Surrogate-model predictions for real and hypothetical materials (not simulated directly):

Rb3Y2ScSe6 [C2/m], Se vacancy by ML-DD-RSH-CAM (remark: further charges may be stable) -> E(-1/0) - E_VBM 3.3 eV
MgAs₂ [I4₁22], B incorporated on the As sublattice (B_{As}) by ML-r2SCAN with HSE06 band edges (remark: further charges may be stable) -> E(-1/0) - E_VBM 0.9 eV